Crystal; Symmetry; Theory; DOS at the Fermi level (SOC included) [per eV per atom]
intermetallic PtPd2; I4/mmm, #139; ML-r²SCAN; 1.50